Surrogate-model predictions for real and hypothetical materials (not calculations).

When the (10-11) face of Mo12P7 (P-6) is calculated with ML-RPBE, the adsorption energy of S by RPBE is -2.20 eV.